Neural-network predictions for materials that may not exist (not first-principles results).

1L-SnO in contact with Cu3Au(111) by ML-r²SCAN+rVV10 with HSE06 band edges (remark: this method failed a lab check) -> φBn 1.5 eV
(Mn6H10N2)Br2 (P-1) by ML-HSE06 -> predicted Eg 2.9 eV
Fm-3m Pt(110) on F-43m TiPtGe(100) by ML-r²SCAN+rVV10 with HSE06 band edges (remark: this method failed a lab check) -> φBn 1.1 eV
KTmV4O12 (P21/c) by ML-r2SCAN -> mh 14 m0
In2AsP channel with an a-Si0.6Ba0.4O1.6 dielectric by ML-r²SCAN with hybrid band edges (remark: a learned potential made the glass; this method failed a lab check) -> conduction-band offset ΔEc (Si0.6Ba0.4O1.6 minus In2AsP) 3.6 eV
Cu8Zn2Al (P-6m2) by ML-r²SCAN+rVV10 -> formation energy -0.1 eV per atom
GeP2 (P21/c), Ge migration by the vacancy mechanism, charge: 2, path: the easiest by ML-HSE06 on a learned potential's paths -> diffusion barrier 1.0 eV
amorphous Si97La3 oxynitride with 16% N by ML-r2SCAN (remark: a learned potential made the glass) -> predicted bandgap energy with band tails included 3.7 eV
ZrFeB2 (Pmm2) by ML-r2SCAN -> modulus of elasticity in shear 158 GPa
1L-WSSe (S side down) in contact with Pd(111) by ML-r²SCAN+rVV10 -> energy per unit area to separate the interface into unrelaxed slabs 1.3 J/m^2
Sr3DyHo4 (Pmn21), Dy and Sr on each other's sites, charge: 0 by ML-r2SCAN -> total energy change on exchanging the positions of two nearby atoms 0.1 eV
Ag(001) on NaF(001) (rock salt structure) by ML-r²SCAN+rVV10 (remark: this method failed a lab check) -> interfacial work of separation 0.4 J/m^2
La3Y6Hf3Zn2In4 (P-3m1) by ML-r2SCAN -> bare plasma frequency ωpl 1.9 eV
Rh2IrCu (P4/mmm) by ML-r2SCAN (remark: without LO-TO splitting) -> maximum zone-center phonon frequency (no LO-TO splitting) 247 cm-1
R-3c Al2O3(0001) on Cmc21 K2S3(110) by ML-r²SCAN+rVV10 (remark: this method failed a lab check) -> interfacial work of separation 0.8 J/m^2
K3Rb3Gd2Sb4 (P4/n), Sn-for-Sb substitution (Sn_Sb) by ML-r²SCAN with HSE06 band edges (remark: further charges may be stable) -> (+/0) level relative to the valence band maximum 0.3 eV
Ba12Ni11O33 (R32) by ML-r²SCAN+U (remark: without LO-TO splitting) -> maximum zone-center phonon frequency (no LO-TO splitting) 703 cm-1
4H SiC(11-20)/P4/mmm MnPt(101) interface by ML-r²SCAN+rVV10 (remark: this method failed a lab check) -> interfacial work of separation 3.3 J/m^2
Hf3Ru gate electrode on a-HfO2 by ML-r2SCAN (remark: a learned potential made the glass) -> work per unit area to separate the interface without relaxation 3.7 J/m^2
ThCr2Si2-type HoIr2Si2 (101) surface by ML-r2SCAN -> work function Φ 3.8 eV
Sr3LaO4 (112) surface (P4/nmm) by ML-r2SCAN -> O adsorption energy (r2SCAN) -1.9 eV
LiCa2AlAs2Se (P2/m) by ML-optB86b-vdW -> formation energy -1.3 eV per atom
Al10Mn8O3 (P6/mmm), O migration by the vacancy mechanism, path: the easiest by ML-r²SCAN on a learned potential's paths -> diffusion barrier 2.1 eV
1L-α-In2Se3 (octahedral In down) in contact with VSe2 by ML-r²SCAN+rVV10 -> energy per unit area to separate the interface into unrelaxed slabs 0.2 J/m^2